Machine-learning estimates, not calculations

## Fd-3m LiZn(111) on I-42m Cu2ZnGeS4(001)
ML-predicted r2SCAN+rVV10 results
remark: this method failed a lab check: work of separation
work of separation (WoS): 1.5 J/m^2

## InTe(111) on top of NiSi(111)
ML-predicted r2SCAN+rVV10 results
work of separation (WoS): 1.7 J/m^2

## ScAl3(100) on top of SrS(100)
ML-predicted r2SCAN+rVV10 results
remark: this method failed a lab check: work of separation
work of separation (WoS): 1.2 J/m^2

## cubic ZnS(110) on top of SiC(110) [F-43m]
ML-predicted r2SCAN+rVV10 results
work of separation (WoS): 1.6 J/m^2

## Al(111) on top of CaCO3(21-34)
ML-predicted r2SCAN+rVV10 results
remark: this method failed a lab check: work of separation
work of separation (WoS): 0.5 J/m^2

## Zn(0001) on top of β-W(100)
ML-predicted r2SCAN+rVV10 results
work of separation (WoS): 3.5 J/m^2

## Hf2Ge(211) on top of Lu(0001)
ML-predicted r2SCAN+rVV10 results
work of separation (WoS): 3 J/m^2

## InP(110) on top of Cs2PtC2(10-10)
ML-predicted r2SCAN+rVV10 results
work of separation (WoS): 0.3 J/m^2

## Fm-3m CaO(100) on R-3m KLaTe2(0001)
ML-predicted r2SCAN+rVV10 results
work of separation (WoS): 0.2 J/m^2

## PtSi(101) on top of CaCN2(01-12)
ML-predicted r2SCAN+rVV10 results
remark: this method failed a lab check: work of separation
work of separation (WoS): 0.9 J/m^2

## V6Si5(011) on top of CrSb(0001)
ML-predicted r2SCAN+rVV10 results
work of separation (WoS): 2.7 J/m^2

## Pm-3m HfIr3(100) on R-3m CaCN2(01-12)
ML-predicted r2SCAN+rVV10 results
remark: this method failed a lab check: work of separation
work of separation (WoS): 1.4 J/m^2

## Fm-3m CaF2(110) on Fm-3m Cs2PbCl6(110)
ML-predicted r2SCAN+rVV10 results
work of separation (WoS): 0.2 J/m^2

## YH2(111) on top of ErMg(100)
ML-predicted r2SCAN+rVV10 results
work of separation (WoS): 1.6 J/m^2

## Nb3S4(10-10) on top of GaP(110)
ML-predicted r2SCAN+rVV10 results
remark: this method failed a lab check: work of separation
work of separation (WoS): 1.3 J/m^2

## YPt2(110) on top of ZrGeTe4(010)
ML-predicted r2SCAN+rVV10 results
remark: this method failed a lab check: work of separation
work of separation (WoS): 1.3 J/m^2